Machine-learning estimates, not calculations

We ran estimated r2SCAN on diffusion of the Zn<sub>Si</sub>-V<sub>Si</sub> complex in 3C-silicon carbide (q = 0) and found that its migration barrier is 5.03 eV.